Estimates from a network trained on simulations for possibly hypothetical materials.

[ML-r²SCAN] tetragonal CuRhPtSi2 in I-4m2, tetragonal: permittivity at 633 nm (ε1) = 0.6
[ML-r²SCAN] Au2Ag3In2 in P-1: permittivity at 633 nm (ε1) = -20.1